Calculated results with some random noise added

We ran approximate HSE06 on a complex of Ca in place of one Ga atom and a Sc atom occupying a Ga site in wurtzite GaN and found that its binding energy with the Fermi level at the valence band's top is -0.15 eV.
We ran approximate HSE06 on a vacancy of O next to a vacancy of Ti in rutile TiO2 (remark: sensitive to the host's soft mode) and found that its Fermi-level-dependent binding energy at the host's own trapped electron's level is 0.27 eV.
When the Be_Al-Be_Al pair in wurtzite AlN is calculated with approximate HSE06, the fixed-charge binding energy (q = -1) is 0.42 eV.
When the Al_Zn-Al_Zn pair in zinc-blende ZnS is calculated with approximate HSE06, the equilibrium binding energy at the valence band's top is -0.52 eV.
We ran approximate HSE06 on F on O's site next to Mg on Hf's site in polar orthorhombic HfO2 (remark: the host may rearrange around F_O–Mg_Hf(+2); a lower state of F_O–Mg_Hf(+2) may be missing; the host may rearrange around Mg_Hf(+1)) and found that its binding energy (positive if they attract) (F_O(+1) + Mg_Hf(+1) → F_O–Mg_Hf(+2)) is 0.88 eV.
When the nearest-neighbour pair of Be substituting for Ga and an empty Ga lattice site in zinc-blende GaSb is calculated with approximate HSE06 (remark: Be_Ga–v_Ga(-1) may not be converged), the binding energy when E_F lies at the valence band's top is -0.12 eV.
We ran approximate HSE06 on Si on Al's site next to a vacancy of O in alpha-Al2O3 (space group R-3c) (remark: Si_Al–v_O can rearrange into a lower defect) and found that its association energy for Si_Al(-1) + v_O(0) → Si_Al–v_O(-1) is 1.67 eV.
When Ga on Si's site next to Sb on Si's site in diamond cubic Si is calculated with approximate HSE06, the binding energy of the 0 complex is 0.94 eV.
We ran approximate HSE06 on F on Te's site next to a vacancy of Cd in sphalerite-type CdTe and found that its neutral-state association energy is 1.97 eV.
When F occupying one O site in the first coordination shell of Sr occupying one Hf site in Hf0.5Zr0.5O2 in hafnia's polar orthorhombic form, with Hf and Zr in alternate (001) planes is calculated with approximate HSE06 (remark: the host may rearrange around F_O–Sr_Hf(+1)), the pair binding energy (F_O(+1) + Sr_Hf(0) → F_O–Sr_Hf(+1)) is 0.3 eV.
When Zn replacing a Ga atom paired with Zn replacing a Ga atom in zinc-blende GaP is calculated with approximate HSE06, the neutral complex dissociation energy is -0.15 eV.
When a complex of silicon at a scandium site and the scandium vacancy in bixbyite Sc2O3 is calculated with approximate HSE06, the binding energy (positive if they attract) (Si_Sc(-1) + v_Sc(-3) → Si_Sc–v_Sc(-4)) is 0.23 eV.
When a pair made of a vanadium atom occupying a Si lattice site and an As atom occupying a Si lattice site in 4H-silicon carbide is calculated with approximate HSE06, the association energy ((As_Si-vanadium_Si)[1+] from As_Si[1+] + vanadium_Si[0], positive = bound) is -0.05 eV.
We ran approximate HSE06 on the Al_Ge-N_O complex in quartz-type GeO2 (remark: Al_Ge–N_O(+2) has rearranged away from the named sites; the host may rearrange around Al_Ge–N_O(+2); the host may rearrange around N_O(+2)) and found that its energy gain upon Al_Ge(0) + N_O(+2) → Al_Ge–N_O(+2) is 2.25 eV.
When a complex of a single O atom replacing N and the O_N substitutional defect at nearest-neighbour separation in h-BN (space group P63/mmc) is calculated with approximate HSE06, the binding energy, neutral complex from neutral partners is 1.89 eV.
We ran approximate HSE06 on N on the O sublattice and substitutional La on the Hf site side by side in hafnon, HfSiO4 (remark: La_Hf–N_O(+1) has rearranged away from the named sites; the host may rearrange around La_Hf–N_O(+1)) and found that its binding energy (positive if they attract) (La_Hf(-1) + N_O(+2) → La_Hf–N_O(+1)) is 1.62 eV.
We ran approximate HSE06 on the Ti_In-Zn_In pair in bixbyite In2O3 and found that its binding energy of the pair in charge state +1 is 0.14 eV.
We ran approximate HSE06 on a nearest-neighbor pair of a V_Si vacancy and a Sb atom occupying a Si site in zinc-blende SiGe (an ordered alloy) (remark: Sb_Si–v_Si(-2) can rearrange into a lower defect; Sb_Si–v_Si can rearrange into a lower defect) and found that its binding energy of the pair in charge state -2 is 1.23 eV.
When the oxygen vacancy beside the lanthanum vacancy in hexagonal La2O3 is calculated with approximate HSE06, the complex binding energy for total charge -1 is 1.23 eV.
When Li on Zn's site next to interstitial H in cubic ZnSe is calculated with approximate HSE06, the binding energy (positive if they attract) (Li_Zn(-1) + H_i(+1) → Li_Zn–H_i(0)) is 0.92 eV.
When the nearest-neighbour pair of Ti substituting for Si and a vacant N site in beta-Si3N4 is calculated with approximate HSE06, the complex binding energy for total charge -3 is 1.52 eV.
We ran approximate HSE06 on a nearest-neighbor pair of a Ta atom occupying a W site and O substituting for Se in 2H-WSe2 (space group P63/mmc) and found that its binding energy (positive if they attract) (O_Se(0) + Ta_W(-1) + h⁺ → O_Se–Ta_W(0)) is 0.29 eV.
When a H interstitial next to an extra, interstitial H atom in rock-salt MgO is calculated with approximate HSE06, the binding energy (positive if they attract) (H_i(+1) + H_i(+1) → H_i–H_i(+2)) is -0.37 eV.
We ran approximate HSE06 on a complex of substitutional nitrogen on the oxygen sublattice and silicon at an yttrium site in bixbyite Y2O3 and found that its fixed-charge binding energy for N_O(+1) + Si_Y(+1) → N_O–Si_Y(+2) is 1.49 eV.